These calculated values have been blurred a little, so none is exact

1. SiC (F-43m), Br migration by the interstitial mechanism, 3C, charge -1: approximate DFT (r2SCAN) (remark: The final single points moved r2SCAN's barrier by -0.14 eV, so it depends on the k-points, or on which electronic state a run finds) ΔEm for 3D migration 0.86 eV